# ML estimates for real and hypothetical materials (not first-principles results)

Calculations on Bi₃WO₆(AcO₃) (#173) with ML-DFT (r2SCAN) yield a largest shear component of the piezoelectric strain tensor of 41 pC/N.